{"formula": "tetragonal Nb2Ir4SSn", "sg": "P4/mmm, tetragonal", "case": "(1 1 2) surface", "xc": "ML-DFT-r2SCAN", "surface energy per unit area [J/m²]": 1.32}
{"formula": "hexagonal Ti5In3", "sg": "P63/mcm, hexagonal", "case": "(10-12) surface", "xc": "ML-r2SCAN+rVV10", "surface energy per unit area [J/m²]": 1.68}